Machine-learning estimates, not calculations

[ML-r²SCAN+rVV10] trigonal SrMg2N2(0001) with a trigonal TiSe2(0001) overlayer (remark: this method failed a lab check: work of separation): interface separation energy = 0.89 J/m^2
[ML-r²SCAN+rVV10] rhombohedral SrZrN2(10-14) with a tetragonal MoO2(001) overlayer (remark: this method failed a lab check: work of separation): interface separation energy = 1.8 J/m^2
[ML-r²SCAN+rVV10] orthorhombic ZrSi(010) with a tetragonal Ti3Ge(110) overlayer: interface separation energy = 2.76 J/m^2
[ML-r²SCAN+rVV10] hexagonal Sm(0001) with an orthorhombic Hf3AlN(010) overlayer: interface separation energy = 2.88 J/m^2
[ML-r²SCAN+rVV10] Ce(111)/Li3PO4(110) interface (remark: this method failed a lab check: a work of adhesion's change between two substrates): work of interfacial separation per unit area = 0.91 J/m^2
[ML-r²SCAN+rVV10] half-Heusler TmNiSb(100) with a face-centered cubic Ag(100) overlayer (remark: this method failed a lab check: work of separation): interface separation energy = 1.97 J/m^2
[ML-r²SCAN+rVV10] Pm-3m Ti3InN(100) on Fm-3m LiF(100) (remark: this method failed a lab check: work of separation): interface separation energy = 0.41 J/m^2
[ML-r²SCAN+rVV10] hexagonal BaAgSb(0001) with a rhombohedral GeSb2Te4(0001) overlayer: interface separation energy = 0.49 J/m^2
[ML-r²SCAN+rVV10] face-centered cubic Pb(100) with a β-Co(110) overlayer: interface separation energy = 2.38 J/m^2
[ML-r²SCAN+rVV10] tetragonal VNi3(112) with a face-centered cubic Ag(111) overlayer: interface separation energy = 3.03 J/m^2
[ML-r²SCAN+rVV10] cubic CdS(100) with a trigonal Ta2C(01-11) overlayer (remark: this method failed a lab check: work of separation): interface separation energy = 2.41 J/m^2
[ML-r²SCAN+rVV10] cubic PbTe(100) with a tetragonal TiAl(110) overlayer (remark: this method failed a lab check: work of separation): interface separation energy = 1.44 J/m^2